Estimates, from a fitted model

Columns: ML-estimated enthalpy of formation [eV/atom]; ML-estimated thermal conductivity [W/(m K)]
monoclinic Rb₃Sb₂Te₁₁ [#14] -0.44 0.53
Ba₃Fe₄Te₉ -0.83 0.83
BrN 0.23 2.03
RuBr4 -0.39 1.35
hexagonal Sn₃Ir₅ [#193] -0.21 9.6
Ir₂LiO₂ -0.84 19.8
KGd₃HO₃F₅ -3.67 1.96
CaTl₂Se₄ -0.75 0.58
BaSn₂Na₄ -0.37 0.80
Al₂Ge₄Pb₃O₁₄ -2.05 1.89
Cs₅Tb₂Cl₁₁ -2.49 0.66
YAl₄ -0.36 28.7
Re₇Ni₃ -0.08 38.3
AgAuBr₄ -0.31 0.469
CeRh₅ -0.35 25.9
AgPrF4 -3.25 1.23
TiAlGe₂ -0.44 28.5
MgSb -0.37 2.90
RbTlCdICl₃ -1.37 0.392
AlIS -1.11 2.04
Cs3Sn4Sb3Cl2F24 -2.52 0.87
FeAu₈ 0.04 38.9
MgAlF₅ -3.87 7.4
CePt₂ -1.05 9.7
AlZn₂F₇ -3.12 3.86
tetragonal Ru₀.₉₆Co₀.₀₄O₂ [#136] -1.09 26.6
La₂Ge₂S₇ -1.42 1.13
Mn3In5 -0.07 8.6
CdPbCl6 [R-3] -1.02 0.69
CeC -0.47 10.6
K₅Al₃F₁₄ -3.60 2.70
CoClO -1.01 6.2